However they are worded, all statements below give machine-learned estimates of the named method's results, not calculations or measurements. Some random noise has been added.

Q: What is the surrogate DFT (r2SCAN) segregation energy for the Sc interstitial in the interfacial region of Al/SiGe (100) (remark: an idealized interface)? A: -2.3 eV.
If surrogate DFT (r2SCAN) is used for substitutional C where HfSi₂ meets Ge (110) (remark: an idealized interface), the resulting segregation energy (minimum dopant energy over interface sites minus its energy within the semiconductor) is -0.86 eV.
For a single Pt interstitial at the interface between La (fcc) and Ge (110) (remark: an idealized interface), the segregation energy per atom (most stable interface position minus a position inside the semiconductor) at the surrogate DFT (r2SCAN) level of theory is about -3.1 eV.
The surrogate DFT (r2SCAN) prediction for the segregation energy (negative when the best interface site is more stable than a site inside the semiconductor) of an interstitial H atom at the junction of V₃Si and SiGe (110) (remark: an idealized interface) is -1.3 eV.
Next is the Pt/Ge (111) heterointerface hosting a single Al interstitial (remark: an idealized interface), where surrogate DFT (r2SCAN) puts the interfacial segregation energy at -4.3 eV.
Surrogate DFT (r2SCAN) puts the dopant segregation energy (positive if the dopant prefers the semiconductor interior to every interface site) for the Be₅Au (relaxed from COD 1510596)/Si (100) interface with substitutional Sb on the Si site (remark: an idealized interface) at -1.00 eV.
Density functional theory with surrogate DFT (r2SCAN) puts the interfacial segregation energy for one Ga atom in place of a host Si atom where TaIr₃ (relaxed from COD 1538001) meets Si (110) (remark: an idealized interface) at -0.74 eV.
For reference, the surrogate DFT (r2SCAN) interfacial segregation energy for ZrGe (FeB type) on Si (100) with an interstitial Sc atom at the interface (remark: an idealized interface) is about -3.61 eV.
In this work, the segregation energy per atom (most stable interface position minus a position inside the semiconductor) for the TaNi₃ (relaxed from COD 1522612)/Si (100) heterointerface hosting one Be atom in place of a host Si atom (remark: an idealized interface) at the surrogate DFT (r2SCAN) level is -2.26 eV.
We report the surrogate DFT (r2SCAN) interfacial dopant segregation energy for interstitial Ti at the interface between W and Ge (100) (remark: an idealized interface) as about -2.48 eV.
At the surrogate DFT (r2SCAN) level, the segregation energy (final minus initial energy as the dopant leaves the semiconductor interior for the best interface site) for the YTe/Si (111) heterointerface hosting Zn on a host lattice site (remark: an idealized interface) is -2.0 eV.
For the Al/SiGe (110) heterointerface hosting interstitial Cr (remark: an idealized interface), surrogate DFT (r2SCAN) gives the segregation energy (final minus initial energy as the dopant leaves the semiconductor interior for the best interface site) as -2.82 eV.
At the surrogate DFT (r2SCAN) level, the interfacial dopant segregation energy for In on a host lattice site at the Si (110) face beneath a layer of Au (remark: an idealized interface) is -1.4 eV.
If you need the bulk-to-interface segregation energy for H at an interstitial site at the buried interface of GdSi₂-covered Si (100) (remark: an idealized interface), surrogate DFT (r2SCAN) gives -1.3 eV.
Turning to an interface between BaSi₆ and Si (100) containing the Li interstitial (remark: an idealized interface), the surrogate DFT (r2SCAN) interfacial segregation energy amounts to -0.43 eV.
